Estimates, from a fitted model

Columns: ML-estimated band gap [eV]; ML-estimated heat of formation [eV per atom]
BeCdTe2, 2.5 -0.44
KGeSb, 0.67 -0.34
CuSbPbSe1.08S1.92, 1.1 -0.37
Bi0.01Ti0.99Se2, 0.05 -1.21
VAu2Se4 (I-4, No. 82), 0.73 -0.28
LaFe0.6Ni0.4O3, 1.6 -2.77
InOI0.95Cl0.05, 2.6 -1.31
BaPd3O4, 0.41 -1.26
Rb2Pb3C3O9F2, 4.3 -1.77
BiOBr0.41I0.59, 1.8 -1.09
ZrCo0.4Ni0.6O3, 2.9 -2.73
Sr9Li3In7P14, 1.5 -0.91
Ga0.42Sb1.58Se0.15, 0.63 -0.16
Na0.15Cs2.85Sb2I9, 2.0 -0.97
TiTl2Cu2S4 (P42/mcm, No. 132), 1.7 -0.75
Sb0.08Bi1.92Se3, 0.47 -0.28
B2AsN3, 3.7 -0.58
K2.4Rb0.6SmCl6, 6.1 -2.42
Cs2Bi2MoO7, 3.1 -1.79
Cu2ZnSn0.4Si0.6S4, 2.2 -0.65
KBa0.06Sr0.94CO3F (P-6m2, No. 187), 6.4 -2.64
Li2SiSe0.08S2.92, 3.9 -1.24
BaGa2SiS5.75O0.25, 3.8 -1.35
Mg0.12TeZn0.88, 2.4 -0.65
BaAl2SnSe6, 2.3 -1.16
Sn0.02Ca0.98Se, 4.0 -2.27
Be2SeO4, 5.5 -2.14
Ba0.1Ca0.9NbNO2, 2.2 -2.52
Li4Cd2BBr11, 4.1 -1.32
RbFe2I3O13, 2.1 -0.83
TlAl3Te3 (P63/m), 1.4 -0.44
CdAg2GeSe2S2, 1.8 -0.39